Calculated results with some random noise added

monoclinic hafnium oxide, complex formed by Y at the Hf position and W at the Hf position (YHf–WHf); approximate DFT-HSE06; binding energy (positive if they attract) (W_Hf(-1) + Y_Hf(-1) → W_Hf–Y_Hf(-2)) -0.25 eV
4H-silicon carbide in #186, complex formed by a Si vacancy defect and antisite C on the Si sublattice (VSi–CSi); approximate DFT-HSE06 (remark: C_Si–v_Si can rearrange into a lower defect; v_Si can rearrange into a lower defect); binding energy (positive if they attract) (C_Si(0) + v_Si(-1) → C_Si–v_Si(-1)) 0.47 eV
ordered Hf$_{0.5}$Zr$_{0.5}$O$_2$ in #7, complex formed by the O self-interstitial and Ta at the Hf position (O$_{\mathrm{i}}$–Ta$_{\mathrm{Hf}}$), atomically ordered alloy; approximate DFT-HSE06 (remark: the host may rearrange around Ta_Hf–O_i(+3); the host may rearrange around O_i(+2)); binding energy (positive if they attract) (Ta_Hf(+1) + O_i(+2) → Ta_Hf–O_i(+3)) -0.32 eV
α-Al2O3 in R-3c, C on O's site next to Ca on Al's site; approximate DFT-HSE06; binding energy (positive if they attract) (C_O(-1) + Ca_Al(-1) → C_O–Ca_Al(-2)) -0.63 eV